Learned estimates of DFT results.

| crystal | method | result |
|---|---|---|
| Hg₀.₁₈₇₅Zn₀.₈₁₂₅S₀.₁₂₅Te₀.₈₇₅/GaAs heterostructure, coherently strained to (110)-oriented GaAs | ML-HSE06+SOC | estimated energy gap of Hg₀.₁₈₇₅Zn₀.₈₁₂₅S₀.₁₂₅Te₀.₈₇₅ 0.95 eV |
| Al₀.₇₅In₀.₂₅As/ZnSe heterostructure, coherently strained to (110)-oriented GaAs | ML-HSE06+SOC | estimated energy gap of In₀.₂₅Al₀.₇₅As 1.64 eV |